ScPa3N6 (Ia-3), neutral vacant N site (Vac(N)), N-rich conditions | ML-r2SCAN meta-GGA | ΔE_f 3.0 eV
LaNi2Si2 (P4/nmm), neutral vacant Si site (Vac(Si)), Si-rich conditions | ML-r2SCAN meta-GGA | ΔE_f 2.1 eV
AgZn2InSe4 (I-42m), neutral vacant Se site (Vac(Se)), Se-rich conditions | ML-r2SCAN meta-GGA | ΔE_f 2.5 eV
CaLa2Zn2O6 (I4/mmm), neutral vacant Ca site (Vac(Ca)), Ca-rich conditions | ML-r2SCAN meta-GGA | ΔE_f 7.1 eV
Sm2HfS5 (Pnma), neutral vacant Sm site (Vac(Sm)), Sm-rich conditions | ML-r2SCAN+rVV10 | ΔE_f 8.2 eV
Ca2PbGeN4 (Pmn21), neutral vacant N site (Vac(N)), N-rich conditions | ML-r2SCAN meta-GGA | ΔE_f 0.5 eV
Ce2(CN2)3 (R-3), neutral N vacancy, N-rich | ML-r2SCAN meta-GGA | ΔE_f 2.7 eV
Sr2Hf7O16 (R-3), neutral vacant Hf site (Vac(Hf)), Hf-rich conditions | ML-r2SCAN meta-GGA | ΔE_f 15.4 eV
ZnMnSeS (Fmm2), neutral Zn vacancy, Zn-rich | ML-r2SCAN meta-GGA | ΔE_f 3.7 eV
ErHfZr5N6 (P2/m), neutral vacant N site (Vac(N)), N-rich conditions | ML-r2SCAN meta-GGA | ΔE_f 3.6 eV
Mg14ZrCu (P-6m2), neutral vacant Zr site (Vac(Zr)), Zr-rich conditions | ML-r2SCAN meta-GGA | ΔE_f 1.1 eV
Si2OS3 (P-31m), neutral O vacancy, O-rich | ML-r2SCAN meta-GGA | ΔE_f 4.4 eV